Surrogate-model predictions for real and hypothetical materials (not calculations)

Calculations on amorphous (Ge₀.₅₃Zr₀.₄₇)O₂ with ML-r2SCAN+rVV10 (remark: a learned potential made the glass) yield a mean bond length ⟨d⟩ of 1.98 Å.